{"compound": "TaNi₂Ga on 3C-SiC(100)", "method": "ML-r²SCAN with HSE06 band edges", "remark": "this method failed a lab check", "electron barrier height [eV]": 0.64}
{"compound": "Ag3Sn on 3C-SiC(110)", "method": "ML-r²SCAN with HSE06 band edges", "remark": "this method failed a lab check", "electron barrier height [eV]": 0.60}
{"compound": "TaNi3 on SiGe(110)", "method": "ML-r²SCAN with HSE06 band edges", "remark": "this method failed a lab check", "electron barrier height [eV]": 0.65}
{"compound": "TiAl on α-Ga₂O₃(0001)", "method": "ML-r²SCAN with HSE06 band edges", "remark": "this method failed a lab check", "electron barrier height [eV]": -0.11}